At the ML-r²SCAN + SOC level, Rb₂Pt(SH)₆ [P3̄, #147] shows a coefficient α of the SOC-induced valence-band spin splitting of 0.000 eV Å.
At the ML-r²SCAN+rVV10 and r²SCAN level, BaRaSeO [R3m, #160] shows an integrated intensity of the strongest infrared absorption band of 819 km/mol.